Approximate values: calculated results with some random noise added.

For an O vacancy (V_{O}) in monoclinic hafnium oxide, the transition level above valence band (-1/-2) expected from approximate PBE0 is 6.22 eV.
We report the approximate r2SCAN vacancy formation energy for migration of the Ga_{Rh}–V_{Rh} pair in fcc rhodium as about 1.82 eV.
In this work, the hole barrier from the lower sheet into the upper for Sb2Te2Se on SnS2 (remark: this method failed a lab check: barrier for holes) at the approximate r2SCAN+rVV10 with HSE06 band edges level is -2.2 eV.
For the W/GaN(10-10) contact (remark: this method failed its lab check), we find the approximate r2SCAN with HSE06 band edges hole barrier to be about 2.08 eV.
The short answer is that the approximate HSE06 binding energy (positive if they attract) (between neutral defects) for the N–Mg complex (N_{O}–Mg_{Hf}) in ordered Hf0.5Zr0.5O2 (Pc, long-range-ordered alloy) (remark: the host may rearrange around Mg_Hf–N_O(0); the host may rearrange around Mg_Hf(0)) is about 2.89 eV.
In the approximate HSE06 description of Mg migration by the vacancy mechanism in GaP (F-43m, zinc-blende, on Ga's site, paired with a vacancy of Ga, charge -4) (remark: The guest and the vacancy have formal charges of one sign, so they may repel, and be kept together only by the definition; In r2SCAN a form with the empty site further from the guest, or the host further rearranged, lies up to 0.3 eV below the lowest compact form; The r2SCAN search in 216 sites also met a path whose top is at only about 1.8 eV), the top of the highest hop in which the guest moves is 1.27 eV.
With approximate HSE06, the binding energy (positive if they attract) (between neutral defects) for the Y–C complex (Y_{Al}–C_{N}) in wurtzite aluminum nitride (P63mc) is about 0.12 eV.
Going by approximate HSE06 with spin–orbit coupling, the shift of the electron barrier for As for Si in plane 1 (site 4, with 4 Ti and 3 Si as neighbours) at a contact of amorphous Ti0.50Si0.50 on Si, sample 1 should be about 0.13 eV.
If you need the binding energy (positive if they attract) (As_Si(+1) + Ti_Si(0) → As_Si–Ti_Si(+1)) for the Ti–As complex (Ti_{Si}–As_{Si}) in 4H-silicon carbide (P63mc), approximate HSE06 gives 0.1 eV.
Approximate HSE06 with spin–orbit coupling puts the hole barrier from the first layer into the second for the In0.5625Al0.4375As/In0.6875Al0.1875Ga0.125As0.125P0.875 heterojunction, strained to In0.5625Al0.4375As (001) at about 0.05 eV.
What does approximate r2SCAN give for the energy relative to the main interface site (as an interstitial, in the interior of Ge) of Li_i at the Ge/Si(001) heterointerface (2D concentration of 1.69×10¹⁴ atoms per cm²)? about 0.1 eV.
